Estimated by a model fitted to DFT

compound, space group, system, method, result
diamond cubic silicon, -, pair made of a substitutional phosphorus atom and a substitutional carbon atom, ML-predicted HSE06, pairing energy for neutral pair from neutral constituents (> 0 is attractive) -0.09 eV
low quartz (silica), -, pair made of the hydrogen interstitial and a bromine dopant on an oxygen site, estimated HSE06, pairing energy for (Br_O-Hᵢ)²⁻ from Br_O⁻ + Hᵢ⁻ (> 0 is attractive) -0.45 eV
B1 magnesium oxide, -, pair made of an yttrium dopant on a magnesium site and a scandium dopant on a magnesium site, ML-estimated HSE06, pairing energy for Fermi energy at the conduction band edge (> 0 is attractive) 0.72 eV
zinc-blende GaAs, F-43m, Zr on Ga's site next to interstitial Be, ML-estimated HSE06, pairing energy for (Zr_Ga-Beᵢ)⁺ from Zr_Ga⁺ + Beᵢ⁰ (> 0 is attractive) 0.39 eV
β-gallium(III) oxide, "C2/m, No. 12", pair made of the chromium interstitial and a tin dopant on a gallium site, ML-estimated HSE06, pairing energy for (Sn_Ga-Crᵢ)²⁺ from Sn_Ga⁺ + Crᵢ⁺ (> 0 is attractive) -0.48 eV
4H-silicon carbide, "P6₃mc, No. 186", pair made of an oxygen dopant on a carbon site and an indium dopant on a carbon site, ML-predicted HSE06, pairing energy for (In_C-O_C)³⁺ from In_C⁺ + O_C²⁺ (> 0 is attractive) 0.11 eV
monoclinic zirconium dioxide, -, pair made of a rhenium dopant on a zirconium site and a calcium dopant on a zirconium site, ML-estimated HSE06, pairing energy for (Ca_Zr-Re_Zr)⁺ from Ca_Zr²⁻ + Re_Zr³⁺ (> 0 is attractive) 1.47 eV
hexagonal gallium nitride, -, pair made of a calcium dopant on a gallium site and a carbon dopant on a gallium site, surrogate HSE06, pairing energy for Fermi energy at mid-gap (> 0 is attractive) 1.17 eV
bixbyite In2O3, Ia-3, F on O's site next to interstitial Be, ML-predicted HSE06, pairing energy for Fermi energy at mid-gap (> 0 is attractive) -0.74 eV
zinc-blende aluminum arsenide, -, pair made of the nickel interstitial and a magnesium dopant on an aluminum site, surrogate HSE06, pairing energy for Fermi energy at the conduction band edge (> 0 is attractive) 0.22 eV
zinc-blende InP, F-43m, Al on In's site next to Be on In's site, ML-predicted HSE06, pairing energy for Fermi energy at mid-gap (> 0 is attractive) -0.06 eV
diamond (carbon), -, pair made of the oxygen interstitial and a substitutional gallium atom, ML-estimated HSE06, pairing energy for (Ga_C-Oᵢ)³⁻ from Ga_C⁻ + Oᵢ²⁻ (> 0 is attractive) -0.7 eV
diamond-cubic germanium, -, pair made of a substitutional zinc atom and a substitutional oxygen atom, ML-estimated HSE06, pairing energy for Fermi energy at the valence band edge (> 0 is attractive) 1.98 eV
hexagonal lanthana, "P-3m1, No. 164", pair made of a niobium dopant on a lanthanum site and a hafnium dopant on a lanthanum site, ML-predicted HSE06, pairing energy for (Hf_La-Nb_La)⁻ from Hf_La⁻ + Nb_La⁰ (> 0 is attractive) 0.49 eV
InGaZnO4, P2/m, "Si on Ga's site next to a vacancy of Ga, an ordered alloy", ML-HSE06, pairing energy for (Si_Ga-V_Ga)²⁻ from Si_Ga⁺ + V_Ga³⁻ (> 0 is attractive) 1.39 eV
hafnia (HfO₂), "Pca2₁, No. 29", pair made of the hydrogen interstitial and a zirconium dopant on a hafnium site, surrogate HSE06, pairing energy for Fermi energy at mid-gap (> 0 is attractive) -0.02 eV
HfZrO4, Pc, "Li on Hf's site next to Mg on Zr's site, an ordered alloy", ML-predicted HSE06, pairing energy for Fermi energy at mid-gap (> 0 is attractive) -0.76 eV
zinc-blende SiGe, F-43m, "S on Si's site next to a vacancy of Si, an ordered alloy", estimated HSE06, pairing energy for neutral pair from neutral constituents (> 0 is attractive) 1.7 eV
cubic yttria, "Ia-3, No. 206", pair made of a tellurium dopant on an oxygen site and a boron dopant on an yttrium site, ML-predicted HSE06, pairing energy for (B_Y-Te_O)⁰ from B_Y⁰ + Te_O⁰ (> 0 is attractive) 1.96 eV
rutile germania, "P4₂/mnm, No. 136", pair made of a fluorine dopant on an oxygen site and a carbon dopant on a germanium site, ML-predicted HSE06, pairing energy for Fermi energy at the valence band edge (> 0 is attractive) 0.67 eV
2H-WS2, P63/mmc, Re on W's site next to Sn on W's site, estimated HSE06, pairing energy for (Re_W-Sn_W)⁰ from Re_W⁺ + Sn_W⁻ (> 0 is attractive) 0.52 eV
zinc-blende ZnS, "F-43m, No. 216", pair made of a calcium dopant on a zinc site and a boron dopant on a zinc site, surrogate HSE06, pairing energy for neutral pair from neutral constituents (> 0 is attractive) 0.34 eV
zinc-blende GaSb, F-43m, Cl on Sb's site next to Te on Sb's site, ML-estimated HSE06, pairing energy for (Cl_Sb-Te_Sb)³⁺ from Cl_Sb²⁺ + Te_Sb⁺ (> 0 is attractive) -0.29 eV
h-boron nitride, "P6₃/mmc, No. 194", pair made of the carbon interstitial and a sodium dopant on a boron site, surrogate HSE06, pairing energy for (Na_B-Cᵢ)⁻ from Na_B⁻ + Cᵢ⁰ (> 0 is attractive) 3.21 eV